ML-r2SCAN+rVV10 gives hexagonal CuAlO₂ (101̄0) on top of Sr₃Ti₂O₇ (001) (remark: this method failed a lab check) a work of interfacial separation of 0.56 J/m^2.
ML-r2SCAN+rVV10 predicts that TiGe₂ (111) on top of PtS₂ (0001) (remark: this method failed a lab check) has a work of interfacial separation of 0.48 J/m^2.
ML-r2SCAN+rVV10 predicts that W₂B (001) on top of PdSi (011) (remark: this method failed a lab check) has a work of interfacial separation of 3.98 J/m^2.
ML-r2SCAN+rVV10 predicts that P6/mmm LaGa2(0001) on P-3m1 MgI2(0001) (remark: this method failed a lab check) has a work of interfacial separation of 0.54 J/m^2.
ML-r2SCAN+rVV10 gives R-3m Y2C(0001) on C2/m MgV2O6(201) (remark: this method failed a lab check) a work of interfacial separation of 4.30 J/m^2.
ML-r2SCAN+rVV10 predicts that Ni₃Sn₄ (001) on top of Zr (0001) (remark: this method failed a lab check) has a work of interfacial separation of 3.20 J/m^2.
ML-r2SCAN+rVV10 gives LaCuO₃ (101̄4) on top of body-centered cubic W (111) (remark: this method failed a lab check) a work of interfacial separation of 5.23 J/m^2.
ML-r2SCAN+rVV10 predicts that HfB₂ (101̄1) on top of YGa₂ (101̄1) (remark: this method failed a lab check) has a work of interfacial separation of 2.69 J/m^2.
ML-r2SCAN+rVV10 predicts that Pnnm RuP2(010) on P63/mmc NiSb(0001), fit 4 (remark: this method failed a lab check) has a work of interfacial separation of 2.88 J/m^2.
ML-r2SCAN+rVV10 predicts that R-3m RbNdSe2(0001) on P42/nmc HfO2(001), fit 3 (remark: this method failed a lab check) has a work of interfacial separation of 0.17 J/m^2.
ML-r2SCAN+rVV10 gives Cmcm AgCuS(010) on Pnma SrH2(100) (remark: this method failed a lab check) a work of interfacial separation of 1.02 J/m^2.
ML-r2SCAN+rVV10 gives PtF₄ (010) on top of FePt (100) (remark: this method failed a lab check) a work of interfacial separation of 3.51 J/m^2.
ML-r2SCAN+rVV10 gives Cu₃TaS₄ (110) on top of Ta₃N₅ (110) (remark: this method failed a lab check) a work of interfacial separation of 0.99 J/m^2.
ML-r2SCAN+rVV10 gives MnIr (101) on top of TbZn (100) (remark: this method failed a lab check) a work of interfacial separation of 3.67 J/m^2.
ML-r2SCAN+rVV10 predicts that tetragonal YSi₂ (103) on top of InP (110) (remark: this method failed a lab check) has a work of interfacial separation of 0.93 J/m^2.
ML-r2SCAN+rVV10 predicts that C2/c Lu2SiO5(11-1) on Fm-3m MnS(100) (remark: this method failed a lab check) has a work of interfacial separation of 1.02 J/m^2.
ML-r2SCAN+rVV10 predicts that SrTiO₃ (100) on top of TlCl (100) (remark: this method failed a lab check) has a work of interfacial separation of 0.51 J/m^2.
ML-r2SCAN+rVV10 predicts that Ti₅Si₄ (100) on top of BaAu₂P₄ (011) (remark: this method failed a lab check) has a work of interfacial separation of 2.82 J/m^2.
ML-r2SCAN+rVV10 gives BaNbO₃ (100) on top of CuInS₂ (101) (remark: this method failed a lab check) a work of interfacial separation of 1.28 J/m^2.
ML-r2SCAN+rVV10 predicts that TaAs (001) on top of Bi₂Ru₂O₇ (100) (remark: this method failed a lab check) has a work of interfacial separation of 4.43 J/m^2.
ML-r2SCAN+rVV10 predicts that ZrW₂ (111) on top of Hf₂Ge (112) (remark: this method failed a lab check) has a work of interfacial separation of 5.24 J/m^2.
ML-r2SCAN+rVV10 predicts that tetragonal PbTiO₃ (100) on top of Cr₃C₂ (001) (remark: this method failed a lab check) has a work of interfacial separation of 2.71 J/m^2.
ML-r2SCAN+rVV10 gives hexagonal CdS (112̄0) on top of Ag₂F (101̄0) (remark: this method failed a lab check) a work of interfacial separation of 1.01 J/m^2.
ML-r2SCAN+rVV10 predicts that C2/m NbSb2(001) on P42/mnm TiO2(110) (remark: this method failed a lab check) has a work of interfacial separation of 1.73 J/m^2.